Estimated by a model fitted to DFT

Compound & Symmetry & Case & Functional & Remark & Result \\
\hline
rutile GeO2 & P42/mnm & K on Ge's site next to Zr on Ge's site & ML-DFT-HSE06 & shallow levels aren't counted & transition level ε(+1/0) measured from the VBM 0.78 eV \\
2H-AlN & - & C dopant on a N site adjacent to a W dopant on an Al site (C_N–W_Al) & surrogate DFT-HSE06 & shallow levels aren't counted & transition level ε(-1/-2) measured from the VBM 5.58 eV \\
4H-CSi & P6_3mc & P dopant on a Si site adjacent to a vacancy on the C sublattice (P_Si–V_C) & ML-DFT-HSE06 & shallow levels aren't counted & transition level ε(+1/0) measured from the VBM 1.88 eV \\
beta-N4Si3 & - & Be in an interstitial position adjacent to O in an interstitial position (Be_i–O_i) & estimated DFT-HSE06 & shallow levels aren't counted & transition level ε(0/-2) measured from the VBM 4.86 eV \\
α-Al2O3 & R-3c & Sc on Al's site next to Ti on Al's site & ML-estimated DFT-HSE06 & shallow levels aren't counted & transition level ε(-1/-2) measured from the VBM 7.97 eV \\
alpha-quartz O2Si & - & I dopant on an O site adjacent to a vacancy on the Si sublattice (I_O–V_Si) & surrogate DFT-HSE06 & shallow levels aren't counted & transition level ε(-1/-2) measured from the VBM 6.17 eV \\
monoclinic HfO2 & - & Ni dopant on a Hf site adjacent to a P dopant on an O site (Ni_Hf–P_O) & ML-predicted DFT-HSE06 & shallow levels aren't counted & transition level ε(+1/-1) measured from the VBM 3.16 eV \\
β-Ga2O3 & C2/m & Na on Ga's site next to interstitial Ga & ML-predicted DFT-HSE06 & shallow levels aren't counted & transition level ε(+3/+2) measured from the VBM 0.16 eV \\